# Estimates from a network trained on simulations for materials that may not exist (not calculations)

hexagonal LaBr3(10-10)/C49 ZrSi2(001) junction
functional: ML-r²SCAN+rVV10
remark: this method failed a lab check
work of separation (WoS): 0.4 J m-2

cubic SrHg(100)/trigonal La2O3(0001) junction
functional: ML-r²SCAN+rVV10
remark: this method failed a lab check
work of separation (WoS): 0.7 J m-2

hexagonal Zr3Al3C5(0001)/HfO2(010) [Pbca] junction
functional: ML-r²SCAN+rVV10
remark: this method failed a lab check
work of separation (WoS): 2.4 J m-2

tetragonal SrMoO4(001)/orthorhombic RuP2(101) junction
functional: ML-r²SCAN+rVV10
remark: this method failed a lab check
work of separation (WoS): 0.9 J m-2

P63/mmc Mg(0001) on F-43m HfPdSn(110)
functional: ML-r²SCAN+rVV10
remark: this method failed a lab check
work of separation (WoS): 2.0 J m-2

B1 NaH(100)/cubic RbMnF3(100) junction
functional: ML-r²SCAN+rVV10
remark: this method failed a lab check
work of separation (WoS): 1.0 J m-2

cubic ZnS(100)/tetragonal NbP(001) junction, coincidence cell 3
functional: ML-r²SCAN+rVV10
remark: this method failed a lab check
work of separation (WoS): 2.9 J m-2

Pnnm OsP2(101) on Pm-3m CsPbCl3(100)
functional: ML-r²SCAN+rVV10
remark: this method failed a lab check
work of separation (WoS): 0.7 J m-2

rhombohedral Ti5Al2C3(0001)/tetragonal Ta4N5(001) junction
functional: ML-r²SCAN+rVV10
remark: this method failed a lab check
work of separation (WoS): 3.6 J m-2

Im-3m W(110) on P6/mmm TiB2(10-12)
functional: ML-r²SCAN+rVV10
remark: this method failed a lab check
work of separation (WoS): 4.8 J m-2

cubic GeTe(111)/cubic AlP(100) junction
functional: ML-r²SCAN+rVV10
remark: this method failed a lab check
work of separation (WoS): 1.1 J m-2

tetragonal ZrH2(101)/rhombohedral GeSb2Te4(0001) junction
functional: ML-r²SCAN+rVV10
remark: this method failed a lab check
work of separation (WoS): 0.7 J m-2